ML estimates (not first-principles results).

At the ML-r2SCAN with HSE06 band edges level, Y<sub>2</sub>Au/Ge(111) (remark: this method failed a lab check) shows an electron injection barrier of 0.34 eV.
According to ML-r2SCAN with HSE06 band edges, Ti<sub>3</sub>Sb/Ge(100) (remark: this method failed a lab check) has an electron injection barrier of 0.49 eV.
At the ML-r2SCAN with HSE06 band edges level, ScNiSi/H-terminated diamond(111) (remark: this method failed a lab check) shows an electron injection barrier of 4.56 eV.
At the ML-r2SCAN with HSE06 band edges level, Ti<sub>3</sub>SiC<sub>2</sub>/O-terminated diamond(110) (remark: this method failed a lab check) shows an electron injection barrier of 3.82 eV.
At the ML-r2SCAN with HSE06 band edges level, YC<sub>2</sub>/AlGaN<sub>2</sub>(10-10) (remark: this method failed a lab check) shows an electron injection barrier of 1.80 eV.
According to ML-r2SCAN with HSE06 band edges, LaOs2 on AlAs(001) (remark: this method failed a lab check) has an electron injection barrier of 0.52 eV.
At the ML-r2SCAN with HSE06 band edges level, Mo<sub>2</sub>B/O-terminated diamond(110) (remark: this method failed a lab check) shows an electron injection barrier of 2.93 eV.
According to ML-r2SCAN with HSE06 band edges, ReO<sub>3</sub>/Si(100), with Ti segregated at the interface (remark: this method failed a lab check) has an electron injection barrier of 0.46 eV.
According to ML-r2SCAN with HSE06 band edges, ScB<sub>2</sub>/α-Ga<sub>2</sub>O<sub>3</sub>(0001) (remark: this method failed a lab check) has an electron injection barrier of -0.04 eV.
According to ML-r2SCAN with HSE06 band edges, MoNi4 on AlN(0001) (remark: this method failed a lab check) has an electron injection barrier of 2.83 eV.
According to ML-r2SCAN with HSE06 band edges, VPd<sub>2</sub>/Ge(111) (remark: this method failed a lab check) has an electron injection barrier of 0.67 eV.
At the ML-r2SCAN with HSE06 band edges level, TiCr<sub>2</sub>/In<sub>2</sub>AsP(001) (remark: this method failed a lab check) shows an electron injection barrier of -0.01 eV.
According to ML-r2SCAN with HSE06 band edges, TaRh<sub>3</sub>/α-Ga<sub>2</sub>O<sub>3</sub>(0001) (remark: this method failed a lab check) has an electron injection barrier of 0.84 eV.
At the ML-r2SCAN with HSE06 band edges level, RhGa/3C-SiC(100) (remark: this method failed a lab check) shows an electron injection barrier of 0.84 eV.
According to ML-r2SCAN with HSE06 band edges, Zr<sub>3</sub>Si<sub>2</sub>/AlGaN<sub>2</sub>(10-10) (remark: this method failed a lab check) has an electron injection barrier of 1.55 eV.
According to ML-r2SCAN with HSE06 band edges, YNi/Si(110), with Te segregated at the interface (remark: this method failed a lab check) has an electron injection barrier of 0.37 eV.